Machine-learning estimates, not calculations

| Compound | Space group | Case | Functional | Result |
|---|---|---|---|---|
| ZrO2 | - | Mn atom at an interstitial site carrying total charge +2, tetragonal | ML-estimated r2SCAN | migration barrier 2.15 eV |
| SiC | P63mc | P migration by the interstitial mechanism, 4H, charge +5 | surrogate r2SCAN | hopping barrier for long-range diffusion 3.2 eV |
| ZnSe | F-43m | interstitial Mo atoms, q = +1, zinc-blende | surrogate r2SCAN | migration barrier 0.82 eV |